Learned estimates of DFT results for known or invented materials.

Within ML-DFT-PBEsol, trigonal Ba₆Ti₅Sb₃Pd₄Rh (P3̄) is found to have a K_0 of 46 GPa.

Within ML-r²SCAN+rVV10, the VNi₂Te₃ homobilayer (remark: this method failed a lab check) is found to have an energy per unit area required to separate the layers of 0.36 J/m².

Sn(100) on Ca-ended CaTiO3(010) (orthorhombic perovskite structure) was studied in ML-r²SCAN+rVV10 with HSE06 band edges, where its electron barrier height equals 0.8 eV.

monoclinic C₁₆H₁₃Cl₂FO (P2₁/m) was studied in ML-r²SCAN+rVV10, where its electron band mass equals 5 mₑ.